At the ML-HSE level, CoLa2Se4 [Fd-3m] shows a predicted direct band gap of 2.01 eV. According to ML-r²SCAN+rVV10, Br$_{6}$InNa$_{2}$Y [R3, No. 146] has a predicted direct band gap of 3.53 eV. According to ML-r²SCAN+rVV10, TlIn5I6 [C2/m] has a predicted direct band gap of 1.44 eV. According to ML-HSE, C$_{6}$H$_{2}$ZnFr$_{2}$O$_{4}$ [R$\bar{3}$, No. 148] has a predicted direct band gap of 4.93 eV. According to ML-HSE, MoH30RhC26N2O10 [P21/m] has a predicted direct band gap of 1.91 eV. At the ML-r²SCAN level, Ba$_{2}$Ge [Fm$\bar{3}$m, No. 225] shows a predicted direct band gap of 0.25 eV. At the ML-r²SCAN level, As$_{3}$Li$_{2}$NaS$_{6}$Se$_{3}$ [P$\bar{1}$, No. 2] shows a predicted direct band gap of 1.77 eV. At the ML-HSE level, AgBr$_{6}$CeCs [P$\bar{3}$1c, No. 163] shows a predicted direct band gap of 1.87 eV.